Machine-learning estimates, not calculations

ML-DFT-HSE06 run on C [Fd-3m], Be on C's site next to Ti on C's site (remark: shallow levels aren't counted) finished: (0/1+) defect level below the bottom of the conduction band = 4.31 eV
ML-predicted DFT-HSE06 run on wurtzite AlN [P63mc], B on Al's site next to C on Al's site (remark: shallow levels aren't counted) finished: (3−/1−) defect level below the bottom of the conduction band = 0.54 eV
surrogate DFT-HSE06 run on ordered Hf0.5Zr0.5O2 [Pc, No. 7], Vac_Zr–Sb_Zr center, ordered alloy (remark: shallow levels aren't counted) finished: (5−/3−) defect level below the bottom of the conduction band = 1.1 eV
estimated DFT-HSE06 run on rhombohedral perovskite AlLaO3, W_La–Ca_La center (remark: shallow levels aren't counted) finished: (2−/1−) defect level below the bottom of the conduction band = 0.42 eV
ML-predicted DFT-HSE06 run on theta-Al2O3 [C2/m], Cu on Al's site next to N on O's site (remark: shallow levels aren't counted) finished: (2−/1−) defect level below the bottom of the conduction band = 3.03 eV
ML-DFT-HSE06 run on baddeleyite (ZrO2), N_i–Ca_Zr center (remark: shallow levels aren't counted) finished: (1+/3+) defect level below the bottom of the conduction band = 4.47 eV
ML-estimated DFT-HSE06 run on 4H-SiC, F_i–Cl_i center (remark: shallow levels aren't counted) finished: (0/2+) defect level below the bottom of the conduction band = 2.51 eV
surrogate DFT-HSE06 run on monoclinic HfO2 [P21/c], Hf on O's site next to interstitial Li (remark: shallow levels aren't counted) finished: (3+/5+) defect level below the bottom of the conduction band = 2.73 eV
ML-predicted DFT-HSE06 run on Ge, Mn_i–Cl_i center (remark: shallow levels aren't counted) finished: (1+/2+) defect level below the bottom of the conduction band = 0.44 eV
estimated DFT-HSE06 run on α-quartz GeO2 [P3_121, No. 152], Sr_Ge–Sn_Ge center (remark: shallow levels aren't counted) finished: (1+/2+) defect level below the bottom of the conduction band = 4.66 eV